Surrogate-model predictions

compound; theory; remark; work of separation [J/m²]
FeB-type HfSi(111) with a Pt(111) overlayer; ML-estimated r2SCAN+rVV10; this method has passed no lab check, and failed one on pairs that react; 4.49
orthorhombic TaIrTe₄(001)/hexagonal Sm(0001); ML-estimated r2SCAN+rVV10; -; 1.82
hexagonal LiPd(0001)/orthorhombic Nb₅B₆(010); ML-estimated r2SCAN+rVV10; -; 4.03
AgMg(110) on NbB(010) (CrB structure); ML-estimated r2SCAN+rVV10; this method has passed no lab check, and failed one on pairs that react; 2.61